# Neural-network predictions for possibly hypothetical materials (not calculations)

- Hf3MoNi2 (Fmm2, no. 42): ML-r2SCAN lowest plasma frequency 2.7 eV
- La5Pb3As (P6_3/mcm, no. 193): ML-r2SCAN lowest plasma frequency 0.5 eV